compound; theory; remark; E_form [eV per atom]
glassy AsTe (atomic ratio As:Te = 68:32); ML-r2SCAN+rVV10; a learned potential made the glass; 0.1
glassy Si22.7Ba5.5Y4.8B3.7O63.4; ML-r2SCAN+rVV10; a learned potential made the glass; -3.1
glassy In19.5Hf10.1W5.2O65.2; ML-r2SCAN+rVV10; a learned potential made the glass; -2.5
glassy SnSbTeSe (atomic ratio Sn:Sb:Te:Se = 18:12:64:6); ML-r2SCAN+rVV10; a learned potential made the glass; 0.0